These calculated values have been blurred a little, so none is exact

approximate r2SCAN predicts that the +3 state of In interstitial in Al2O3 (R-3c) (corundum) has a diffusion barrier (in all three dimensions) of 2.83 eV. approximate r2SCAN predicts that B substituting Si and migrating via a Si vacancy [-2] in SiC (4H, unpaired electrons: 3) has a diffusion barrier (within the (0 0 1) plane) of 3.33 eV. approximate r2SCAN predicts that Ru_i^+2 in BN (hexagonal) has a migration enthalpy (within the (0 0 1) plane) of 2.75 eV. approximate r2SCAN gives interstitial Sb carrying total charge +1 in BAs (zinc-blende) a migration energy (in all three dimensions) of 3.19 eV. approximate r2SCAN predicts that interstitial Ta diffusion in GeO2 (P3121) (α-quartz, charge +2, unpaired electrons: 1) (remark: In r2SCAN a form with the displaced host atom further from the guest, or the host further rearranged, lies up to 0.3 eV below the lowest compact form) has a migration barrier (along [0 0 1]) of 0.82 eV. approximate r2SCAN gives mobile interstitial Ta in the +2 charge state in BeO (wurtzite, unpaired electrons: 1) a hopping barrier for long-range diffusion (within the (0 0 1) plane) of 2.26 eV.